Near room temperature, the ML-estimated band gap of GdO8Te2V is 1.74 eV.